Calculated results with some random noise added

approximate HSE06 gives substitutional N on the O sublattice next to Ta on the Hf site in Hf0.5Zr0.5O2 in hafnia's polar orthorhombic form, with Hf and Zr in alternate (001) planes (remark: the host may rearrange around N_O–Ta_Hf(+6); N_O–Ta_Hf(+6) may not be converged) a +6/+4 ionization level above the VBM of 1.06 eV.

approximate HSE06 gives C on Al's site next to N on O's site in α-Al2O3 (remark: C_Al–N_O(+4) has rearranged away from the named sites) a transition level for +4/0 relative to the VBM of 1.25 eV.

approximate HSE06 predicts that a complex of Li substituting for Ga and Li substituting for Ga at nearest-neighbour separation in wurtzite GaN in P63mc (remark: Li_Ga–Li_Ga(-4) may not be converged) has a (-3/-4) level measured from the valence band maximum of 2.53 eV.

approximate HSE06 gives the nearest-neighbour configuration of Sr substituting for Hf and F on the O sublattice in monoclinic HfO2 (remark: the host may rearrange around F_O–Sr_Hf(+1)) a thermodynamic +1/-1 level above the valence band of 0.98 eV.

approximate HSE06 predicts that the Be_Al-Be_Al complex in zinc-blende AlAs has a ε(0/-1) above the valence band maximum of 0.27 eV.

approximate HSE06 gives a nearest-neighbor pair of a Si vacancy and an O vacancy in HfSiO4 in I41/amd (remark: the host may rearrange around v_O–v_Si(+1); v_O–v_Si can rearrange into a lower defect) a +1/-2 thermodynamic level (from VBM) of 2.82 eV.

approximate HSE06 gives a complex of substitutional Se on the S sublattice and a V_S vacancy in bulk 2H-MoS2 (remark: Se_S–v_S(-1) has its parts in two layers) a 0/-1 thermodynamic level (from VBM) of 1 eV.

approximate HSE06 predicts that a complex of carbon at a nitrogen site and lithium on the aluminum site in wurtzite AlN (remark: C_N–Li_Al(+3) can rearrange into a lower defect; C_N–Li_Al(+2) has rearranged away from the named sites; C_N–Li_Al can rearrange into a lower defect) has a thermodynamic +3/+2 level above the valence band of 1.32 eV.

approximate HSE06 gives a single Cl atom replacing S immediately neighbouring the W monovacancy in 2H-WS2 in P63/mmc (remark: Cl_S–v_W(-3) may not be converged; at or just beyond a band edge in HSE06) a ε(-2/-3) referenced to the valence band edge of 1.36 eV.

approximate HSE06 predicts that a nearest-neighbor pair of a missing Ga atom and a Si_Sb substitution in cubic GaSb (remark: Si_Sb–v_Ga can rearrange into a lower defect) has a -2/-3 thermodynamic level (from VBM) of 0.42 eV.

approximate HSE06 gives a complex of aluminum replacing a silicon atom and an iron atom at an interstitial site in diamond cubic Si in Fd-3m a E(+1/0) − E_VBM of -0.22 eV.

approximate HSE06 predicts that In on the Ga site next to a missing Ga atom in β-Ga2O3 (remark: In_Ga–v_Ga(-3) may not be converged; In_Ga–v_Ga can rearrange into a lower defect) has a position of the -2/-3 level above the VBM of 2.07 eV.

approximate HSE06 predicts that B at a N site in h-BN in P63/mmc (remark: B_N(+1) may not be converged) has a ε(+1/0) referenced to the valence band edge of 0.69 eV.

approximate HSE06 predicts that Zn substituting for In with the Zn-on-In substitution as its nearest neighbour in bixbyite In2O3 (remark: the host may rearrange around Zn_In–Zn_In(+1)) has a +1/0 level, VBM-referenced of 0.63 eV.

approximate HSE06 predicts that a C_Si substitution next to a vacancy on the nitrogen site in β-Si3N4 (remark: C_Si–v_N can rearrange into a lower defect) has a 0/-1 thermodynamic level (from VBM) of 3.93 eV.

approximate HSE06 predicts that the first-neighbour pair formed by the C-on-P substitution and C on the P sublattice in zinc-blende InP has a transition level above valence band (+2/-2) of 0.27 eV.

approximate HSE06 gives C at an As site paired with C at an As site in In0.5Ga0.5As, with In and Ga in alternate (001) planes (the real alloy is mostly random) a (+2/-2) level measured from the valence band maximum of 0.31 eV.

approximate HSE06 predicts that a vacant O site next to a V_O vacancy in wurtzite BeO in P63mc has a +1/0 thermodynamic level (from VBM) of 4.22 eV.

approximate HSE06 gives Sr on La's site next to interstitial H in A-La2O3 (remark: the host may rearrange around Sr_La–H_i(+1)) a thermodynamic charge transition level (+1/0) from the valence band of 0.31 eV.

approximate HSE06 predicts that a vacancy left by a missing Si atom in the first coordination shell of H at an interstitial site in alpha-quartz SiO2 (remark: v_Si–H_i(-1) may not be converged) has a 0/-1 level, VBM-referenced of 3.72 eV.

approximate HSE06 predicts that the B-on-Si substitution directly beside a vacant N site in Si2N2O in Cmc21 (remark: B_Si–v_N can rearrange into a lower defect) has an energy of the 0/-2 transition above the valence band top of 4.58 eV.

approximate HSE06 predicts that the N_P-H_i pair in zinc-blende GaP in F-43m has a position of the +1/0 level above the VBM of 1.69 eV.

approximate HSE06 gives a nearest-neighbor pair of substitutional N on the O sublattice and a N_O substitution in cubic Sc2O3 in Ia-3 a ε(+1/-2) − E_V of 2.94 eV.

approximate HSE06 predicts that a complex of Cl replacing a C atom and a F atom at an interstitial site in 4H-SiC has a transition level above valence band (0/-1) of 3.22 eV.

approximate HSE06 predicts that a V_La vacancy in rhombohedral LaAlO3 has a transition level above valence band (0/-1) of 0.38 eV.

approximate HSE06 predicts that P on Ge's site next to a vacancy of Si in zinc-blende SiGe (an ordered alloy) has a ε(-1/-2) referenced to the valence band edge of 0.9 eV.